Estimates for ideal, clean interfaces

Compound; Method; Remark; W_sep [J m⁻²]
cubic InP(111)B on a trigonal CaCd2Sb2(0001) substrate; surrogate r2SCAN+rVV10; -; 1.05
cubic CdS(110) on a tetragonal ZnSnP2(101) substrate; surrogate r2SCAN+rVV10; -; 0.85
hexagonal AuSn(10-11) on a cubic TbAs(100) substrate; surrogate r2SCAN+rVV10; -; 1.19
P63/mmc AuSn(0001) on P-3m1 CaCd2As2(0001); surrogate r2SCAN+rVV10; this method failed a lab check: work of separation; 1.64
tetragonal WSi2(110) on a cubic Co2FeAl(110) substrate; surrogate r2SCAN+rVV10; -; 4.21
orthorhombic Y3Ge5(011) on a cubic Co3O4(100) substrate; surrogate r2SCAN+rVV10; this method failed a lab check: work of separation; 3.86
P-3m1 Ag2F(01-11) on Pm-3m HoTl(110); surrogate r2SCAN+rVV10; -; 2.67
orthorhombic ScGe(010) on a cubic LaRh2(111) substrate; surrogate r2SCAN+rVV10; -; 2.18
cubic Na(110) on an orthorhombic Rb2P3(111) substrate; surrogate r2SCAN+rVV10; this method failed a lab check: work of separation; 0.32
Ca(111)–VN(110) (rock salt structure) interface; surrogate r2SCAN+rVV10; this method has passed no lab check, and failed one on pairs that react; 2.64
TiSi2(001) (Cmcm) on a monoclinic Sr2Ru3O10(100) substrate; surrogate r2SCAN+rVV10; -; 2.65
hexagonal Re(10-10) on a cubic PtSn2(110) substrate; surrogate r2SCAN+rVV10; -; 2.84
Pm-3m Ti3AlN(110) on C2/m Y2Si2O7(010); surrogate r2SCAN+rVV10; this method failed a lab check: work of separation; 2.68
TiAl(101)–CaTiO3(100) (orthorhombic perovskite structure) interface; surrogate r2SCAN+rVV10; this method failed a lab check: a work of adhesion's change between two substrates; 1.88
hexagonal Pt2Si3(0001) on a tetragonal Ca4P2O(101) substrate; surrogate r2SCAN+rVV10; this method failed a lab check: work of separation; 1.67
orthorhombic Mo2C(101) on a hexagonal CdBr2(0001) substrate; surrogate r2SCAN+rVV10; this method failed a lab check: work of separation; 0.68